orthorhombic CuBeO2 (copper beryllium oxide) [Pna2_1] was studied in ML-r2SCAN+U, where its maximum local magnetic moment equals 0.69 μB. triclinic MnCoHfO7 (manganese cobalt hafnium oxide) [P1] was studied in ML-r²SCAN, where its maximum local magnetic moment equals 2.47 μB.